Within ML-r²SCAN, HfTi<sub>2</sub>CN<sub>2</sub>(0001) surface [P-3m1] is found to have a work function φ of 4.46 eV.
Within ML-r2SCAN with hybrid band edges, amorphous Ta0.7Pb0.3O2.35 on InGaSb2 (remark: a learned potential made the glass; this method failed a lab check) is found to have an electron tunneling barrier of 2.08 eV.
Within ML-r2SCAN with HSE06 band edges, ScGa3 on AlP(001) (remark: this method failed a lab check) is found to have an E<sub>c</sub> − E<sub>F</sub> at the interface of 0.36 eV.
LaMo<sub>2</sub>O<sub>6</sub> [P-31m] was studied in ML-r²SCAN, where its ω<sub>p</sub> equals 1.34 eV.
Within ML-r2SCAN+rVV10 with HSE06 band edges, the Pd(111)/single-layer Bi<sub>2</sub>Te<sub>3</sub> contact (remark: this method failed a lab check) is found to have an E<sub>c</sub> − E<sub>F</sub> at the interface of -0.41 eV.
Within ML-r2SCAN+U, NaY<sub>7</sub>Cu<sub>15</sub>FeO<sub>32</sub> [P1] is found to have an E<sub>form</sub> of -1.77 eV/atom.
RbCaInCl<sub>6</sub>(001) surface [P2<sub>1</sub>] was studied in ML-r²SCAN, where its surface energy σ equals 0.10 J m-2.
Within ML-r²SCAN, Ti<sub>26</sub>Al<sub>2</sub>In<sub>10</sub>Si<sub>2</sub>P [P-31m] is found to have a predicted E<sub>g</sub> of 0.00 eV.
Within ML-r²SCAN, NiAgZn2 [P4/mmm] is found to have an E<sub>form</sub> of -0.12 eV/atom.
VO(YO<sub>3</sub>) [P3] was studied in ML-r2SCAN+U, where its E<sub>form</sub> equals -3.15 eV/atom.
ScSiC glass (atomic ratio Sc:Si:C = 15:27:58, 2.051 g/cm3) was studied in ML-r2SCAN+rVV10 (remark: a learned potential made the glass), where its modulus of elasticity in tension equals 136 GPa.
Zn3BeB6O13 [R3m] was studied in ML-PBEsol, where its predicted E<sub>g</sub> equals 4.23 eV.
A neutral missing selenium atom in Rb<sub>2</sub>ZrSe<sub>3</sub> [C2/c] (at the Se-rich extreme) was studied in ML-r²SCAN, where its formation enthalpy equals 4.01 eV.
A lithium dopant on a barium site in Ba<sub>3</sub>SnO [Pm-3m] was studied in ML-DD-RSH-CAM (remark: further charges may be stable), where its (-/0) level relative to the valence band maximum equals 0.00 eV.
The (101) surface of LiCI2 [I-42d] was studied in ML-r2SCAN+rVV10, where its surface energy σ equals 0.16 J m-2.
the Cs<sub>2</sub>S<sub>3</sub>(110) [Cmc2<sub>1</sub>]/Al<sub>2</sub>O<sub>3</sub>(01-12) [R-3c] interface was studied in ML-r2SCAN+rVV10 with HSE06 band edges, where its valence band step from Al<sub>2</sub>O<sub>3</sub> to Cs<sub>2</sub>S<sub>3</sub> equals 3.10 eV.